compound; symmetry; case; method; remark; result
SnCr3MgLaP2O13; Cc; -; ML-r2SCAN+U and HSE06; -; static εr 13.3
Ba2Ir2Zr7; Imm2; -; ML-r²SCAN; -; ħω_p 2.07 eV
amorphous Ge51Si49 oxide; -; -; ML-r²SCAN; a learned potential made the glass; static dielectric constant 4.62
SrTe2O3; C2/c; (010)-oriented surface, from the bulk band edges; ML-r²SCAN; -; ionization potential (IP) 4.78 eV